Estimated by a model fitted to DFT

Mg(0001) on YVO₄(100); surrogate r2SCAN+rVV10 (remark: this method failed a lab check: a work of adhesion's change between two substrates); work of separation W_sep 0.7 J m⁻²
BaPd(010)/CuAl(001) junction; surrogate r2SCAN+rVV10; work of separation W_sep 1.6 J m⁻²